Predictions of a model fitted to DFT for real and hypothetical materials.

ML-r²SCAN+rVV10 run on stannic iodate (Sn(IO₃)₄) [C2/c] finished: predicted minimum vertical gap between the valence and conduction bands = 3.49 eV
ML-hybrid DFT (HSE06) run on C₇H₁₆AuN₃O₄ [P4/mnc] finished: predicted minimum vertical gap between the valence and conduction bands = 4.19 eV